These calculated values have been blurred a little, so none is exact.

With the approximate DFT (r2SCAN) functional, the shift of the band offsets (Si0.75Ge0.25 less Si) for the Si$_{0.75}$Ge$_{0.25}$/Si(001) heterojunction with O incorporated interstitially at the interface (areal density 0.84 × 10¹⁴ cm⁻²) (remark: the alloy is an ordered stand-in; a nearly equal site gives another shift) works out to about 0.04 eV.
The table lists the approximate DFT (r2SCAN) upper bound on the migration barrier (in all three dimensions) for Ga diffusing interstitially in α-quartz GeO$_{2}$ (q=+1) (remark: The lowest form's or the saddle's largest moves, in the smaller cell and then in HSE06, add up to over 0.8 Å, so HSE06's value is less sure) as 2.52 eV.
When a film of W on InAs(110) (remark: this method failed a lab check: a barrier's change between two contacts on one III–V crystal; this method failed a lab check: a barrier's change between two nitrides or other such compounds on Si or Ge) is treated with approximate r²SCAN with HSE06 band edges, the electron barrier is about 0.0 eV.
The entry for the Mn-F pair ($\mathrm{Mn_{Ga}}$–$\mathrm{F_{i}}$) in wurtzite GaN (remark: Mn_Ga–F_i can rearrange into a lower defect; F_i can rearrange into a lower defect) records the approximate hybrid DFT (HSE06) binding energy (positive if they attract) (between neutral defects) as about 1.72 eV.
Approximate r²SCAN (VASP, relaxed) segregation energy from the bulk for the B-doped a-Ti$_{0.50}$Si$_{0.50}$/Si contact (sample 2, dopant on Si site 1 in plane 5, with 4 Si neighbors): -0.53 eV.
Approximate r²SCAN+rVV10 with HSE06 band edges | the CeO$_{2}$(111) [Fm$\bar{3}$m]/Rb$_{2}$S$_{3}$(110) [Cmc2$_{1}$] interface | conduction offset (film less substrate) | about -1.14 eV
As for the C-Mg pair ($\mathrm{C_{P}}$–$\mathrm{Mg_{In}}$) in zincblende InP (F$\bar{4}$3m) (remark: the host may rearrange around C_P–Mg_In(+2)), the metastable transition level above valence band (+2/+1) with approximate DFT (r2SCAN) comes out at about 0.04 eV.
Using approximate hybrid DFT (HSE06), we find that the transition level above valence band (+4/+3) for N on O's site next to Si on Hf's site in HfO2 (Pca21) (remark: N_O–Si_Hf(+4) has rearranged away from the named sites) is 1.6 eV.
The approximate r²SCAN+rVV10 with HSE06 band edges result for the hole barrier of P63/mmc Ta2AlC(0001) on Pmc21 InGaN2(100) [wurtzite (11-20)] (remark: this method failed a lab check: a barrier's change between two metals on one substrate) is about 2.0 eV.
